At the ML-r2SCAN with HSE06 band edges level, Mg<sub>As</sub> in As<sub>2</sub>MgO<sub>6</sub> in C2/m (remark: further charges may be stable) shows a (-/0) CTL above the VBM of 1.93 eV.